Estimated by a model fitted to DFT

P63/mmc PtSn(10-10) on Pm-3m TiIr3(100) was studied in surrogate r²SCAN+rVV10, where its ideal work of separation equals 3.09 J/m².
Within surrogate r²SCAN+rVV10, Rb2PbCl6(110) [Fm-3m] with a Cu2O(110) [Pn-3m] overlayer is found to have an ideal work of separation of 1.13 J/m².
MgAu(111) [Pm-3m] with a W2C(010) [Pbcn] overlayer was studied in surrogate r²SCAN+rVV10, where its ideal work of separation equals 2.98 J/m².
Within surrogate r²SCAN+rVV10, Si2N2O(100) [Cmc21] with an AgBr(100) [Fm-3m] overlayer is found to have an ideal work of separation of 0.96 J/m².